# Predictions of a model fitted to DFT (not simulated directly)

Calculations on AlCdMgAgS4 [Pc] with ML-HSE06 hybrid DFT yield a predicted E_gap of 3.17 eV.

With ML-r2SCAN meta-GGA, we obtain for Ir8Zn3Np2Zr3 [Cm] a Drude plasma frequency of 2.15 eV.

With ML-r2SCAN meta-GGA, we obtain for TaNb3Sn2B4Ru10 [P4/mbm] an enthalpy of formation of -0.46 eV atom⁻¹.

Calculations on P63/mmc C(0001) on P63/mmc SnSb(10-10) with ML-r2SCAN+rVV10 (remark: this method failed a lab check) yield a work per unit area to separate the interface into two free surfaces of 0.26 J/m2.